Wherever a method is named below, the value is a machine-learned estimate of what it would give, not a calculation or measurement. Some random noise has been added.

Entry for a single Zn atom replacing Si placed at the ZrCr2-on-Si(100) interface (remark: an idealized interface): surrogate r²SCAN bulk-to-interface segregation energy = -2.30 eV.
For a system consisting of interstitial Sc at the interface of Si(100) with an overlayer of a-Al0.6Ti0.4O1.7 (remark: an idealized interface; a learned potential made the glass), the surrogate r²SCAN interface segregation energy (referenced to the dopant inside the semiconductor, negative if the best interface site attracts it) is -3.0 eV.
The surrogate r²SCAN functional places the best-site segregation energy (interface minus semiconductor interior) for N at a site normally held by Si at the interface that Si(110) forms with Ga (α-gallium) (remark: an idealized interface) at -2.2 eV.
For the interface segregation energy of an interface between TaGe2 (CrSi2 type) and Si(100) containing B at an interstitial site (remark: an idealized interface), surrogate r²SCAN yields -3.1 eV.
Next is B occupying one Si site at the junction of Cu and Si(100) (remark: an idealized interface), where surrogate r²SCAN puts the segregation energy (energy change on moving the dopant from inside the semiconductor to its most stable interface site) at -0.3 eV.
At the surrogate r²SCAN level, the interfacial segregation energy (energy at the preferred interface site, taking the semiconductor interior as zero) for one N atom in an interstitial position at the plane of contact between Ca5Ge3 and Si(100) (remark: an idealized interface) is about -1.8 eV.
For a system consisting of one Al atom in place of a host Ge atom at an interface site in the PdGe/Ge(111) stack (remark: an idealized interface), the surrogate r²SCAN energy of segregation (dopant at the optimal interface site minus dopant in the semiconductor) is about -1.1 eV.
For an extra S atom between lattice sites located at the Si(100)/Y2C (relaxed from COD 1531888) boundary (remark: an idealized interface), the minimum segregation energy (interface minus semiconductor interior, at the most favourable site) at the surrogate r²SCAN level of theory is about -3.6 eV.
Surrogate r²SCAN segregation energy (best interface site versus semiconductor bulk, negative values favour pile-up) for an extra O atom between lattice sites located at the Si(111)/TiAl2 boundary (remark: an idealized interface): about -0.48 eV.
Modelling In substituting for Si placed at the TiSb-on-Si(100) interface (remark: an idealized interface) with surrogate r²SCAN, one finds that the segregation energy per atom (most stable interface position minus a position inside the semiconductor) is about -1.3 eV.
When one P atom in place of a host Ge atom located at the Ge(111)/Mo2B boundary (remark: an idealized interface) is treated with surrogate r²SCAN, the interface segregation energy (lowest-energy interface site minus semiconductor bulk site) is -1.4 eV.
With exchange and correlation described by surrogate r²SCAN, the interfacial segregation energy (energy at the preferred interface site, taking the semiconductor interior as zero) for P substituting for Ge at the interface between YSi and Ge(100) (remark: an idealized interface) is -2.02 eV.
With the surrogate r²SCAN functional, the bulk-to-interface transfer energy (dopant energy at the best interface site minus that in the semiconductor) for the S interstitial at the interface that Si(111) forms with VGe2 (CrSi2 type) (remark: an idealized interface) works out to -2.12 eV.
The interfacial segregation energy (energy at the preferred interface site, taking the semiconductor interior as zero) obtained with surrogate r²SCAN for interstitial Co at the Si(100) face beneath a layer of Pd (remark: an idealized interface) is -1.4 eV.
The short answer is that the surrogate r²SCAN minimum segregation energy (interface minus semiconductor interior, at the most favourable site) for one vanadium atom in an interstitial position at the interface of Si(100) with an overlayer of a-Al2Ti2O7 (remark: an idealized interface; a learned potential made the glass) is -0.44 eV.
